Estimates from a network trained on simulations for possibly hypothetical materials (not simulated directly):

ZnGeSiO5 (space group Pnnm) | ML-r2SCAN meta-GGA | enthalpy of formation -2.17 eV atom⁻¹
CaSc2O4 (space group C2/m), O self-interstitial, at the allowed chemical potentials that minimize its formation energy | ML-r2SCAN with HSE06 band edges (remark: further charges may be stable) | defect formation energy E^f for a mid-gap Fermi level 1.66 eV
Lu2H2ICl3 (space group R-3m) | ML-r2SCAN+rVV10 | bulk modulus B 25.7 GPa
NiTaO4 (space group P-1) | ML-HSE06 hybrid DFT | estimated bandgap 2.03 eV
junction between β-(Al0.625Ga0.375)2O3 and β-Al0.25In0.25Ga1.5O3 on β-Al1.25Ga0.75O3(001) | an ML model of a dielectric-dependent hybrid+SOC (remark: this method failed a lab check) | band offset CBM(β-Al0.25In0.25Ga1.5O3) − CBM(β-Al1.25Ga0.75O3) -1.28 eV
MgGaF5 (space group C2221), O on F's site | ML-HSE06 hybrid DFT (remark: further charges may be stable) | (+/0) thermodynamic transition level above the valence band edge 1.68 eV
Rb2Cu2ZrTe4 (space group C222) | ML-r2SCAN+rVV10 | estimated bandgap 1.40 eV
junction between KNb0.5Sb0.5O3 and K0.5Na0.5SbO3 on Ca0.5Pb0.5Sn0.5Ti0.5O3(001) | an ML model of a dielectric-dependent hybrid+SOC (remark: this method failed a lab check) | band offset VBM(KNb0.5Sb0.5O3) − VBM(K0.5Na0.5SbO3) 0.14 eV